These calculated values have been blurred a little, so none is exact

Calculations on Ge on Zr's site next to Nb on Zr's site in monoclinic ZrO2 (P21/c) with approximate HSE06 hybrid DFT yield a complex binding energy (positive = bound) for (Ge_Zr-Nb_Zr) (q = -3) from Ge_Zr (q = -2) + Nb_Zr (q = -1) of -0.54 eV. Calculations on a defect pair of a substitutional platinum atom and a substitutional germanium atom in diamond cubic Si with approximate HSE06 hybrid DFT yield a complex binding energy (positive = bound) for (Ge_Si-Pt_Si) (q = +1) from Ge_Si (q = 0) + Pt_Si (q = +1) of 0.11 eV. With approximate HSE06 hybrid DFT, we obtain for a defect pair of an oxygen vacancy and a fluorine-on-oxygen substitution in bromellite (BeO) a trap level E_t − E_v (+1/0) of 6.76 eV. With approximate HSE06 hybrid DFT, we obtain for a defect pair of a nitrogen-on-oxygen substitution and an aluminum-on-hafnium substitution in ferroelectric orthorhombic HfO2 a trap level E_t − E_v (−1/−2) of 2.45 eV. Calculations on interstitial nickel (Ni_i) diffusion in diamond-cubic Ge (Fd-3m) (q=0) with approximate r2SCAN meta-GGA yield a 3D migration barrier of 0.01 eV. With approximate HSE06 hybrid DFT, we obtain for a hafnium vacancy in ordered Hf0.5Zr0.5O2 (Pc) (alloy in an ordered configuration) (remark: the host may rearrange around v_Hf(-1); v_Hf can rearrange into a lower defect) a trap depth E_c − E_t (−1/−2) of 3.63 eV. Calculations on a defect pair of an arsenic-on-silicon substitution and an arsenic-on-silicon substitution in 4H-SiC with approximate HSE06 hybrid DFT (remark: a level of As_Si–As_Si(0) may be missing) yield a trap level E_t − E_v (+2/0) of 3 eV. Calculations on gallium-vacancy-assisted migration of gallium-site silicon in zinc blende GaAs (F-43m) (q=-2) with approximate r2SCAN meta-GGA yield a 3D migration barrier of 2.58 eV. With approximate HSE06 hybrid DFT, we obtain for C on Al's site next to Hf on Al's site in alpha-Al2O3 (R-3c) a complex binding energy (positive = bound) for Fermi energy at the valence band edge of -0.01 eV. With approximate HSE06 hybrid DFT, we obtain for Mg migration by the vacancy mechanism in BAs (F-43m) (zinc-blende, on B's site, paired with a vacancy of B, charge -4) (remark: The guest and the vacancy have formal charges of one sign, so they may repel, and be kept together only by the definition; The r2SCAN search in 216 sites also met a path whose top is at only about 3.3 eV; The program warned of excitonic_instability at the lowest form or on the highest hop, so an electronic state may not be the lowest; At the highest saddle the closed shell isn't the lowest electronic state; In r2SCAN a state with 2 unpaired electrons is lower at the lowest form or the saddle, and no path was calculated in it) a 3D migration barrier of 3.69 eV. Calculations on a defect pair of a magnesium-on-silicon substitution and an arsenic-on-silicon substitution in quartz (SiO2) (P3_221) with approximate HSE06 hybrid DFT (remark: the host may rearrange around As_Si–Mg_Si(+1); the host may rearrange around Mg_Si(0)) yield a complex binding energy (positive = bound) for (As_Si-Mg_Si) (q = +1) from As_Si (q = +1) + Mg_Si (q = 0) of 1.35 eV. With approximate HSE06 hybrid DFT, we obtain for Ge on Ga's site next to interstitial H in wurtzite GaN (P63mc) a complex binding energy (positive = bound) for Fermi energy at the valence band edge of -0.72 eV. With approximate HSE06 hybrid DFT, we obtain for Mg on Al's site next to Sr on La's site in rhombohedral LaAlO3 (R-3c) a complex binding energy (positive = bound) for (Mg_Al-Sr_La) (q = 0) from Mg_Al (q = 0) + Sr_La (q = 0) of 0.49 eV. With approximate HSE06 hybrid DFT, we obtain for a defect pair of an yttrium-on-titanium substitution and an aluminum-on-titanium substitution in anatase TiO2 a trap level E_t − E_v (0/−2) of 1.44 eV. Calculations on Al migration by the interstitial mechanism in MoS2 (P63/mmc) (bulk 2H, charge +1) with approximate r2SCAN meta-GGA yield a ΔE_m for migration in the (0 0 1) plane of 1.71 eV. Calculations on a defect pair of a nitrogen vacancy and a zinc-on-aluminum substitution in wurtzite AlN with approximate HSE06 hybrid DFT yield a complex binding energy (positive = bound) for (Zn_Al-V_N) (q = +2) from Zn_Al (q = 0) + V_N (q = +2) of 2.24 eV. Calculations on interstitial hydrogen (H_i) diffusion in rock salt MgO (Fm-3m) (q=-1) with approximate r2SCAN meta-GGA yield a 3D migration barrier of 0.54 eV. With approximate HSE06 hybrid DFT, we obtain for a defect pair of an interstitial hydrogen atom and a substitutional arsenic atom in C (Fd-3m) a complex binding energy (positive = bound) for neutral defects of 2.52 eV. Calculations on N migration by the vacancy mechanism in Y3Al5O12 (Ia-3d) (garnet, on O's site, paired with a vacancy of O, charge +1) with approximate r2SCAN meta-GGA yield a 3D migration barrier of 1.56 eV. With approximate HSE06 hybrid DFT, we obtain for a defect pair of a nitrogen-on-oxygen substitution and an indium-on-tin substitution in alpha-SnO a complex binding energy (positive = bound) for (In_Sn-N_O) (q = -1) from In_Sn (q = -1) + N_O (q = -1) + h⁺ of -0.12 eV. With approximate HSE06 hybrid DFT, we obtain for a defect pair of an interstitial hydrogen atom and a strontium-on-lanthanum substitution in hexagonal La2O3 (P-3m1) a complex binding energy (positive = bound) for (Sr_La-H_i) (q = 0) from Sr_La (q = -1) + H_i (q = +1) of 0.83 eV. Calculations on a defect pair of a hafnium vacancy and a silicon-on-hafnium antisite defect in HfSiO4 (I4_1/amd) with approximate HSE06 hybrid DFT yield a complex binding energy (positive = bound) for (Si_Hf-V_Hf) (q = 0) from Si_Hf (q = 0) + V_Hf (q = 0) of 2.02 eV. Calculations on a defect pair of a zinc-on-indium substitution and an aluminum-on-indium substitution in bixbyite In2O3 with approximate HSE06 hybrid DFT yield a trap level E_t − E_v (0/−1) of 1.19 eV. Calculations on a defect pair of a germanium-on-yttrium substitution and a germanium-on-yttrium substitution in cubic Y2O3 with approximate HSE06 hybrid DFT yield a complex binding energy (positive = bound) for (Ge_Y-Ge_Y) (q = -2) from Ge_Y (q = -1) + Ge_Y (q = -1) of 0.35 eV. Calculations on O on F's site in CaF2 (Fm-3m) with approximate HSE06 hybrid DFT (remark: the host may rearrange around O_F(+2); the host may rearrange around O_F(+1)) yield a trap level E_t − E_v (+2/+1) of 0.89 eV. Calculations on Mo on Ga's site in β-Ga2O3 (C2/m) with approximate HSE06 hybrid DFT yield a trap level E_t − E_v (+1/0) of 2.83 eV. With approximate HSE06 hybrid DFT, we obtain for Cl on O's site next to a vacancy of O in Cu2O (Pn-3m) a complex binding energy (positive = bound) for neutral defects of 1.01 eV. With approximate HSE06 hybrid DFT, we obtain for B on Si's site next to N on O's site in Si2N2O (Cmc21) a trap depth E_c − E_t (+1/0) of 5.77 eV. Calculations on a zinc divacancy in zinc blende ZnTe with approximate HSE06 hybrid DFT (remark: the host may rearrange around v_Zn–v_Zn(0); v_Zn–v_Zn can rearrange into a lower defect) yield a complex binding energy (positive = bound) for neutral defects of 1.09 eV. With approximate r2SCAN meta-GGA, we obtain for Cl migration by the vacancy mechanism in SrTiO3 (I4/mcm) (tetragonal, on O's site, paired with a vacancy of O, charge +3) (remark: The guest and the vacancy have formal charges of one sign, so they may repel, and be kept together only by the definition) a 3D migration barrier of 0.12 eV. With approximate HSE06 hybrid DFT, we obtain for a defect pair of a zinc-on-gallium substitution and a zinc-on-gallium substitution in cubic GaSb a complex binding energy (positive = bound) for (Zn_Ga-Zn_Ga) (q = -2) from Zn_Ga (q = -1) + Zn_Ga (q = -1) of -0.06 eV. With approximate r2SCAN meta-GGA, we obtain for interstitial iron (Fe_i) diffusion in zinc blende AlAs (F-43m) (q=+1, unpaired electrons: 3) a 3D migration barrier of 0.54 eV.